Surrogate-model predictions for known or invented materials (not first-principles results):

AlP0.0625Sb0.9375/In0.1875Al0.8125Sb on Al0.9375Ga0.0625Sb(001) by ML-HSE06 + SOC (remark: this method failed a lab check) -> hole barrier from the first layer into the second -0.14 eV
Ba2CaTeO6 in Fm-3m, Li on Ca's site, in the growth that favours it most by ML-r2SCAN with HSE06 band edges (remark: further charges may be stable) -> formation energy with Fermi level in mid gap -0.85 eV
interface between Ta2Ni and β-Ga2O3(010) by ML-r2SCAN with HSE06 band edges (remark: this method failed a lab check) -> electron barrier 0.20 eV
Li2BPO in Cmcm by ML-DFT-r2SCAN -> hole mass 0.49 m_e
La6NiRh2(10-1) surface in P2_1/c by ML-DFT-r2SCAN -> surface energy 0.74 J/m²
amorphous Al66Lu20Ti14 oxide by ML-r2SCAN+rVV10 (remark: a learned potential made the glass) -> Young's modulus 138 GPa
C16H14ClNO in P2_1 by ML-r2SCAN+rVV10 -> mean electron mass 6.3 electron masses
Na10SrP12 in I-43m, evaluated at temperature T = 300 K by ML-DFT-r2SCAN -> isotopically pure lattice thermal conductivity 0.84 W/(m K)